Q: What does ML-r2SCAN give for Sc2VGa (P4/mmm)?
A: The single-crystal elastic constant C11 is 134 GPa.

Task: estimate the ML-r2SCAN result for SrLaScZn2Cu4 (P4/mmm).
Answer: ε1 at 633 nm -6

Q: What does ML-r2SCAN give for Ta4Mn3Ga (Pmmm)?
A: The spin polarization of the current is 5 %.

Q: What does ML-r2SCAN shifted to the HSE06 gap give for Sr10Al6Si13N30 (P1)?
A: The predicted E_onset − Eg is 0.47 eV.

Task: estimate the ML-r2SCAN, against HSE06's band edges result for substitutional bismuth on the strontium site (Bi(Sr)) in Sr5Ga6O14 (P21/c).
Answer: deepest defect level measured from the nearest band edge 1.1 eV

Task: estimate the ML-r2SCAN result for Se2Cr3Ni (P63/mmc).
Answer: ε1 at 633 nm 6

Task: estimate the ML-r2SCAN+rVV10 result for ordered RuGa0.5Al0.5 (Fm-3m).
Answer: electron spin polarisation at εF -27 %

Q: What does ML-r2SCAN+rVV10 shifted to the HSE06 gap give for In2HBr3 (C2/c)?
A: The birefringence in the long-wavelength limit is 0.20.

Q: What does ML-r2SCAN shifted to the HSE06 gap give for RbAsSbF3 (P-1)?
A: The Abbe coefficient is 10.

Task: estimate the ML-r2SCAN result for Co2SnSe4 (Fd-3m).
Answer: phonon free energy at 100 K 25 meV/atom

Task: estimate the ML-r2SCAN+rVV10 with HSE06 band edges result for an AlGaN2(100) [wurtzite (11-20)]/ZnSiN2(100) stack.
Answer: Ec(AlGaN2) - Ec(ZnSiN2) -0.5 eV

Q: What does ML-r2SCAN give for La8Co4Au (C2/m)?
A: The optical reflectivity R at 650 nm is 57 %.

Q: What does ML-r2SCAN+rVV10 give for SrBe2Sb2 (P-3m1)?
A: The elastic anisotropy (universal index) is 0.8.

Q: What does ML-r2SCAN with spin–orbit coupling give for C12H16BrNO3 (P-1)?
A: The linear spin-splitting coefficient for holes is 0.000 eV Å.

Task: estimate the ML-r2SCAN result for Zr6AuBi2 (P-62m).
Answer: crystal binding energy relative to isolated atoms 5.1 eV atom⁻¹

Task: estimate the ML-r2SCAN+U result for Zr2AlFeF14 (I-4m2).
Answer: longitudinal wave speed cL 7.1 km s⁻¹

Task: estimate the ML-r2SCAN+rVV10 result for LiBr(110)/CrSBr(001).
Answer: dipole potential step across the interface 0.2 eV

Q: What does ML-r2SCAN give for a neutral cerium vacancy defect (Vac(Ce)) in Ce4U3Cu2 (P2/m) (at the Ce-rich extreme)?
A: The unrelaxed E_form is 1.9 eV.

Q: What does ML-r2SCAN give for Hg3AsO4Br (P63mc)?
A: The max. longitudinal piezo coefficient d is 9 pC/N.

Task: estimate the ML-r2SCAN result for BaHo3Tl4In5CuNi (Cmm2).
Answer: small-sphere absorption in water over the 400–700 nm range 14 μm²/μm³

Q: What does ML-GW (G0W0 from r2SCAN) give for BiPr3O6 (Cmm2) (remark: 4f levels left out)?
A: The bandgap calculated with spin–orbit coupling (SOC) is 3.5 eV.

Task: estimate the ML-r2SCAN result for Ag3V5O14 (P31m).
Answer: electron polaron stabilization energy 209 meV

Task: estimate the ML-r2SCAN+rVV10 result for HfHTeF (R3m).
Answer: energy separation ΔE to the next valence band 0.44 eV

Task: estimate the ML-r2SCAN result for HoCo2Ge2 (I4/mmm) (remark: probably metallic, and in good metals electrons carry most of the heat).
Answer: κph,min 1.0 W/(m·K)